{"compound": "VNi₉P₇H₆S₄O₂₈", "space_group": "P1, triclinic", "system": "neutral Vac_O defect, O-rich", "method": "ML-r²SCAN+U", "E_form [eV]": 4.15}
{"compound": "glassy silicon zirconium oxide (Si₀.₆₄Zr₀.₃₆O₂)", "method": "ML-r²SCAN+rVV10", "remark": "a learned potential made the glass", "mass density (ρ) [g/cm³]": 3.25}
{"compound": "Ag₂MgGeO₄", "space_group": "Pc, monoclinic", "system": "carriers: holes", "method": "ML-HSE06 with spin-orbit coupling where it matters, averaged at 300 K, over all directions", "⟨m_h*⟩ (HSE06) [m0]": 5.4}
{"compound": "orthorhombic AlGaN₂(100) [wurtzite (11-20)] covered by orthorhombic GeS(001)", "method": "ML-r²SCAN+rVV10 with HSE06 band edges", "valence-band edge of the film above that of the substrate [eV]": 1.63}